Provenance: each value below was estimated by a machine-learned model emulating the named method, and none was calculated or measured. Some random noise has been added.

[ML-predicted r2SCAN] The interfacial work of separation (both surfaces relaxed, impurity retained by the one that binds it more strongly) for SrO-ended cubic perovskite-type SrTiO3(001) coated with Ni(001), with 9.2e14 atoms/cm² of B at the boundary (remark: not checked against measurements) is about 2.2 J/m2.
ML-predicted HSE06 pairing energy (isolated neutral defects minus neutral pair, positive if bound) for Zr at an interstitial site directly beside interstitial Li in SiGe, ordered as zinc blende (the real alloy is random): about 0.95 eV.
The value we adopt for the ML-predicted HSE06 attachment energy (one extra neutral interstitial joining a neutral cluster, positive if bound) of the defect in Ge made by adding an extra Nb atom between lattice sites to a single Ga3V defect is 2.9 eV.
ML-predicted HSE06 puts the defect binding energy (pair and separate parts all uncharged, positive means bound) for an added Mo atom on top of the layer in the first coordination shell of the Ca-on-Mo substitution in monolayer MoS2 at 2.0 eV.
Within the ML-predicted r2SCAN+rVV10 approximation, the relaxed interfacial work of separation for a film of NiAl(110) on Ta-ended Ta2B(001) (CuAl2 structure) with F at 2/3 monolayer coverage at the interface (remark: this method has passed no lab check, and failed one on pairs that react) takes the value about 0.35 J/m2.
For the segregation energy (energy change on moving the dopant from inside the semiconductor to its most stable interface site) for a single As atom replacing Si at the SiGe(001) face beneath a layer of Os (remark: an idealized interface), the ML-predicted r2SCAN value is about -0.5 eV.
Based on ML-predicted r2SCAN, the energy of segregation (dopant at the optimal interface site minus dopant in the semiconductor) for the Cr/SiGe(001) interface with substitutional C (remark: an idealized interface) is estimated at -1.9 eV.
Our ML-predicted r2SCAN estimate of the segregation energy per atom (most stable interface position minus a position inside the semiconductor) for interstitial Hf at the interface of SiGe(110) with an overlayer of ScSi (CrB type) (remark: an idealized interface) is -2.6 eV.
For the defect binding energy (pair and separate parts all uncharged, positive means bound) for a pair of adjacent defects in CaF2 comprising Br on the F sublattice and one Na atom in an interstitial position, the ML-predicted HSE06 value is -0.48 eV.
The ML-predicted r2SCAN best-site segregation energy (interface minus semiconductor interior) for the W (bcc)/Si(110) interface with the S-on-Si substitution (remark: an idealized interface) is -2.4 eV.
With the ML-predicted r2SCAN functional, the segregation energy (minimum dopant energy over interface sites minus its energy within the semiconductor) for the Hf_i defect at the buried interface of HfNi2Si2 (relaxed from COD 1539240)-covered Si(111) (remark: an idealized interface) works out to -3.1 eV.
Modelling W(110)/orthorhombic perovskite-type CaZrO3(001) with Cr at a dose of 9.8e14 cm^-2 between film and substrate (remark: not checked against measurements) with ML-predicted r2SCAN, one finds that the work of separation (relaxed separated slabs minus the joined interface, per unit area, with the impurity on its preferred side) is 1.5 J/m².
